Crystal	Space group	System	Method	Remark	Result
interface of ZnMgTe (6.25% Zn) with Hg0.3125Zn0.4375Mg0.25Te, coherently strained to (110)-oriented MgSe0.1875Te0.8125	-	-	ML-HSE06 + SOC	this method failed a lab check	electron barrier from the first layer into the second -1.0 eV
V3Pt on top of AlGaN2(0001)	-	-	ML-r²SCAN with HSE06 band edges	this method failed a lab check	electron barrier 0.9 eV
monolayer MoSSe (Se side down) on ZrSiTe	-	-	ML-r²SCAN+rVV10 with HSE06 band edges	this method failed a lab check	electron barrier 1.3 eV
tetragonal Sc4AgTl3	P4/mmm	(201) facet	ML-r2SCAN meta-GGA	-	work function 3.7 eV
Y2Tl3Sb2H5O13	Pm	(11-5) surface	ML-r²SCAN+rVV10	-	surface energy 0.7 J/m2
interface of AlAsP (18.75% P) with AlGaAs (50% Al), coherently strained to (001)-oriented In0.75Al0.25As	-	-	ML-HSE06 + SOC	this method failed a lab check	hole barrier from the first layer into the second -0.3 eV
monoclinic FeIn31P32	P2/m	-	ML-r2SCAN meta-GGA	-	bulk modulus 67 GPa
cubic ordered Hf0.5Ti0.5Mo2	F-43m	(111) facet	ML-r2SCAN meta-GGA	-	work function 3.4 eV
tetragonal TbSe2	P4/nmm	-	ML-r2SCAN meta-GGA	-	bulk modulus 83 GPa
hexagonal Zn	P63/mmc	isolated Mn impurity	ML-r2SCAN meta-GGA	-	heat of solution from its element 0.1 eV
AgTi gate on amorphous Al2O3, with 7 interfacial O atoms per nm²	-	-	ML-r2SCAN meta-GGA	a learned potential made the glass; this method failed a lab check	effective work function 4.3 eV
amorphous Tb0.7Y0.3O1.29N0.14 on InGaSb2	-	-	ML-r²SCAN with hybrid band edges	a learned potential made the glass; this method failed a lab check; 4f levels left out	electron barrier 2.5 eV